ML-r²SCAN+rVV10 gives amorphous silicon tungsten oxide (W/(Si+W) = 0.13) (remark: a learned potential made the glass) a formation energy per atom (E$_{form}$) of -2.84 eV per atom. ML-r²SCAN with HSE06 band edges predicts that a phosphorus-for-oxygen substitution in tetragonal Cd$_{2}$OS (I$\bar{4}$2d, #122) (remark: further charges may be stable) has a transition level ε(1+/0) measured from the VBM of 0.95 eV. ML-r²SCAN with HSE06 band edges predicts that an aluminum-for-germanium substitution in orthorhombic Mg$_{2}$GeSe$_{4}$ (Pnma, #62) (remark: further charges may be stable) has a transition level ε(0/1-) measured from the VBM of 0.39 eV. ML-r2SCAN gives cubic Ba$_{6}$MoO$_{8}$ (Fm$\bar{3}$m, #225) a static dielectric constant ε$_{0}$ of 26.7. ML-HSEsol gives triclinic Rb$_{4}$Na$_{3}$Tl$_{2}$I$_{9}$ (P1, #1) an ε$_{inf}$ of 3.28. ML-r2SCAN gives the Ir$_{3}$Ni/a-SiO$_{2}$ interface (remark: a learned potential made the glass) an unrelaxed work of separation of 0.64 J/m^2. ML-r2SCAN gives tetragonal Hf$_{6}$MoPt (I4/mmm, #139) a G of 63 GPa. ML-HSE06 predicts that cubic Cs$_{4}$RbNaB$_{2}$As$_{4}$ (P2$_{1}$3, #198) has an estimated bandgap of 2.51 eV. ML-r²SCAN with hybrid band edges gives the 1L MoTe$_{2}$–a-B$_{2}$Si$_{2}$O$_{7}$ interface (remark: a learned potential made the glass; this method failed a lab check) a conduction band offset E$_{c}$(B$_{2}$Si$_{2}$O$_{7}$) − E$_{c}$(MoTe$_{2}$) of 2.87 eV. ML-PBEsol predicts that orthorhombic TiRhGe (Pnma, #62) has a room-temperature resistivity of 131 μΩ cm. ML-r²SCAN+rVV10 gives triclinic C$_{36}$H$_{34}$MnN$_{2}$O$_{6}$ (P$\bar{1}$, #2) an estimated bandgap of 1.39 eV. ML-r2SCAN gives amorphous Si$_{0.346}$C$_{0.577}$N$_{0.077}$:H (48 at.% H, ρ = 2.228 g/cm³) (remark: a learned potential made the glass) a DC dielectric constant of 6.15. ML-r²SCAN with HSE06's shift gives amorphous Si-Al-O-N (cation ratio Si:Al = 59:41, N/(N+O) = 0.35) (remark: a learned potential made the glass; this method failed a lab check) an estimated Tauc bandgap E$_{g}$ of 5.39 eV. ML-r2SCAN gives trigonal Ni$_{3}$MnPt$_{2}$ (P3m1, #156) a G of 83 GPa. ML-r2SCAN gives the crystalline Ti$_{3}$PbC$_{4}$/a-HfO$_{2}$ interface (remark: a learned potential made the glass; this method failed a lab check) a Φ$_{m}$,eff of 4.37 eV. ML-r²SCAN+rVV10 with HSE06 band edges gives Sr (111) on a CaWO$_{4}$ (112) (scheelite structure) substrate an E$_{c}$ − E$_{F}$ at the interface of 0.59 eV.